ML estimates for known or invented materials (not simulated directly):

When Cs2CdO2 (space group P21/c) is calculated with ML-HSE06 hybrid DFT, the predicted band gap is 2.70 eV.
We ran ML-r2SCAN meta-GGA on Zn3SeS4 (space group Pmn2_1, #31) and found that its electronic contribution to the dielectric constant from r2SCAN is 6.30.
When La3Cd4In2Fe3O16 (space group P4_2/m, #84) is calculated with ML-HSE06 with spin-orbit coupling where it matters, over all directions, the effective mass of electrons is 0.67 m_0.
We ran ML-r2SCAN meta-GGA on the amorphous SiO2/HfO2 interface modified by an oxide layer of 75 at.% Mg and 25 at.% Eu on a cation basis (remark: a learned potential made the glass; this method failed a lab check; the HfO2 is largely crystalline) and found that its shift in threshold voltage is -0.367 V.
When Al2B24C (space group P-4n2) is calculated with ML-HSE06 hybrid DFT, the ε_inf is 8.3.
We ran ML-r2SCAN meta-GGA on a KCe2Au2S(02-21) slab (space group P-3m1, #164) and found that its specific surface energy is 0.56 J m⁻².
When C13H13FO4 (space group P2_1, #4) is calculated with ML-r2SCAN+rVV10, the E_f is -0.33 eV per atom.
When scandium oxychloride (space group Pmmn, #59) is calculated with ML-r2SCAN+D4, the E_f is -3.30 eV per atom.
We ran ML-r2SCAN+rVV10 on single-layer WSSe (Se side down) contacted by Pd(111) and found that its work per unit area to rigidly separate the interface is 1.16 J m⁻².
We ran ML-r2SCAN meta-GGA on a ThVN(001) slab (space group P4/nmm, #129) and found that its specific surface energy is 1.14 J m⁻².
When SrZnGa2S5 (space group P1, #1) is calculated with ML-r2SCAN meta-GGA, the isotropic average of the lattice thermal conductivity tensor at 300 K without isotopic disorder (phonon Boltzmann equation, r2SCAN meta-GGA) is 1.50 W m⁻¹ K⁻¹.
We ran ML-r2SCAN+rVV10 on amorphous Al67W13Ir12La8 oxide (remark: a learned potential made the glass) and found that its Young's modulus is 111 GPa.
When the amorphous SiO2/HfO2 interface modified by an oxide layer of 75 at.% P and 25 at.% Ga on a cation basis is calculated with ML-r2SCAN meta-GGA (remark: a learned potential made the glass; this method failed a lab check; the HfO2 is largely crystalline), the shift in threshold voltage is -0.298 V.
When Na3Ta3As4N2 (space group I-42d) is calculated with ML-r2SCAN meta-GGA, the m_h* is 0.59 m_0.
We ran ML-r2SCAN meta-GGA on a La2Tm3Cr2NiPt(001) slab (space group I4/mmm, #139) and found that its workfunction is 2.82 eV.
When La2Nb4Sn2B12C (space group P4/n, #85) is calculated with ML-r2SCAN meta-GGA, the r2SCAN plasma frequency is 3.35 eV.
When MgZnGe2As4 (space group I-4) is calculated with ML-r2SCAN meta-GGA, the ε(0) is 13.7.
When PbCd2TiO6 (space group R3, #146) is calculated with ML-HSE06 hybrid DFT, the ε_inf is 5.22.
We ran ML-HSE06 + SOC on the Si0.15625Ge0.84375–Si0.84375Ge0.15625 heterointerface, strained to Si0.46875Ge0.53125 (001) (remark: this method failed a lab check) and found that its ΔE_v (Si0.15625Ge0.84375 relative to Si0.84375Ge0.15625) is 0.54 eV.
When CaGa2Sn (space group P4/mmm, #123) is calculated with ML-r2SCAN meta-GGA, the predicted band gap is 0.00 eV.
We ran ML-r2SCAN meta-GGA on a-As0.18Sb0.31Te0.24Se0.27 (remark: a learned potential made the glass) and found that its static relative permittivity ε_r is 31.9.
We ran ML-r2SCAN+rVV10 on amorphous Ge32Te61S7 (remark: a learned potential made the glass) and found that its mass density is 5.19 g/cm^3.
We ran ML-r2SCAN+rVV10 with HSE06 band edges on a trigonal MgCl2(0001)/orthorhombic MgSiN2(120) stack and found that its ΔE_v (MgCl2 relative to MgSiN2) is -2.90 eV.
When Fm-3m SrCl2(111) on P42/mnm MgSb2O6(101) is calculated with ML-r2SCAN+rVV10 with HSE06 band edges, the ΔE_v (SrCl2 relative to MgSb2O6) is 0.27 eV.
We ran ML-r2SCAN+rVV10 on C10H7N3O5Cd (space group Cc, #9) and found that its m_h* is 10.8 m_0.
We ran ML-r2SCAN+rVV10 on a-Ta0.69Ge0.13Ti0.11Zr0.07O2.345 (remark: a learned potential made the glass) and found that its formation energy per atom (E_form) is -2.94 eV per atom.
When RbCu3S2 (space group P-3m1) is calculated with ML-r2SCAN+D4, the modulus of rigidity is 10.4 GPa.
We ran ML-r2SCAN meta-GGA on amorphous Se77Ge23 oxide (remark: a learned potential made the glass) and found that its static relative permittivity ε_r is 8.6.
We ran ML-r2SCAN+U on Li15Cu9Hf8Ge4O36 (space group P-1, #2) and found that its ε(0) is 13.9.
We ran ML-HSE06 + SOC on the In0.9375Al0.0625As–InP heterointerface, strained to GaSb (001) (remark: this method failed a lab check) and found that its ΔE_v (In0.9375Al0.0625As relative to InP) is 0.21 eV.
When a Ni2GaSb(100) slab (space group F-43m, #216) is calculated with ML-r2SCAN+rVV10, the specific surface energy is 1.20 J m⁻².
We ran ML-r2SCAN+rVV10 on amorphous Zr83Te17 oxide (remark: a learned potential made the glass) and found that its mass density is 5.46 g/cm^3.